Calculated results with some random noise added

[approximate HSE] m-zirconium oxide, substitutional La on the Zr site next to F at an interstitial site (La_Zr–F_i) (remark: La_Zr–F_i(+1) can rearrange into a lower defect; the host may rearrange around La_Zr–F_i(+1); a lower state of La_Zr–F_i(+1) may be missing; F_i(+1) can rearrange into a lower defect; F_i can rearrange into a lower defect): binding energy of the complex ((La_Zr-F_i)[+1] formed from La_Zr[0] + F_i[+1], positive if bound) = 2.29 eV
[approximate HSE] HfO2 in Pca21, Al on Hf's site next to N on O's site (remark: Al_Hf–N_O(+4) has rearranged away from the named sites): (+4/+3) CTL above the VBM = 1.01 eV
[approximate HSE] 4H-carborundum, substitutional B on the C site next to substitutional P on the Si site (BC–PSi): (+1/0) CTL above the VBM = 0.03 eV
[approximate HSE] low quartz (silicon dioxide), substitutional Al on the Si site next to substitutional Ge on the Si site (AlSi–GeSi): binding energy of the complex ((Al_Si-Ge_Si)[−1] formed from Al_Si[−1] + Ge_Si[0], positive if bound) = -0.13 eV
[approximate HSE] monoclinic ordered Hf0.5Zr0.5O2 in No. 7, substitutional F on the O site (FO), long-range-ordered alloy: (+1/0) CTL below the CBM = -0.09 eV
[approximate HSE] GaN (gallium(III) nitride), substitutional As on the N site next to F at an interstitial site (As_N–F_i) (remark: the host may rearrange around As_N–F_i(+1); As_N–F_i can rearrange into a lower defect; the host may rearrange around As_N–F_i(+3)): (+3/+1) CTL below the CBM = 2.37 eV
[approximate HSE] corundum (aluminium oxide), H at an interstitial site next to an O interstitial (H_i–O_i) (remark: the host may rearrange around H_i–O_i(-3)): (−1/−3) CTL above the VBM = 5.96 eV
[approximate HSE] zinc-blende Si0.5Ge0.5 in No. 216, Ge vacancy next to F at an interstitial site (V_Ge–F_i), long-range-ordered alloy (remark: v_Ge–F_i can rearrange into a lower defect; v_Ge(-3) can rearrange into a lower defect; F_i can rearrange into a lower defect): binding energy of the complex (Fermi energy at the conduction band edge, positive if bound) = 1.88 eV